1. C2/c Y2SiO5(10-1) on C2/c GdNbO4(010), fit 2: ML-r2SCAN+rVV10 with HSE06 band edges (remark: 4f levels left out) valence band offset Ev(Y2SiO5) − Ev(GdNbO4) 0.26 eV
2. InGaZnO4 (11-20) (R3m)/BiVO4 (001) (Pbcn) stack: ML-r2SCAN+rVV10 with HSE06 band edges valence band offset Ev(InGaZnO4) − Ev(BiVO4) 0.29 eV
3. GaSb (100) (F-43m)/GeO2 (10-10) (P3_121) stack: ML-r2SCAN+rVV10 with HSE06 band edges valence band offset Ev(GaSb) − Ev(GeO2) 3.92 eV
4. Li2Se (111) (Fm-3m)/Si (110) (Fd-3m) stack, lattice match 2: ML-r2SCAN+rVV10 with HSE06 band edges valence band offset Ev(Li2Se) − Ev(Si) -0.75 eV
5. TeO3 (11-20) (R-3c)/PbS (110) (Fm-3m) stack: ML-r2SCAN+rVV10 with HSE06 band edges valence band offset Ev(TeO3) − Ev(PbS) -3.34 eV
6. Amm2 BaTiO3(100) on P-3m1 Ge2Sb2Te5(0001): ML-r2SCAN+rVV10 with HSE06 band edges valence band offset Ev(BaTiO3) − Ev(Ge2Sb2Te5) -2.25 eV
7. CsCuO (010) (Cmcm)/BaAl2Te4 (100) (P4/nbm) stack: ML-r2SCAN+rVV10 with HSE06 band edges valence band offset Ev(CsCuO) − Ev(BaAl2Te4) 1.57 eV
8. La4O4Se3 (100) (Amm2)/CuPN2 (110) (I-42d) stack: ML-r2SCAN+rVV10 with HSE06 band edges valence band offset Ev(La4O4Se3) − Ev(CuPN2) 0.09 eV